Machine-learning estimates, not calculations

YCu$_{5}$(0001) [P6/mmm]/BN(111)A [F-43m] | estimated r2SCAN+rVV10 (remark: this method failed a lab check: work of separation) | work of separation: 2.76 J/m²
LaPb$_{3}$(111) [Pm-3m]/ThRh$_{3}$(111) [Pm-3m] | estimated r2SCAN+rVV10 | work of separation: 2.5 J/m²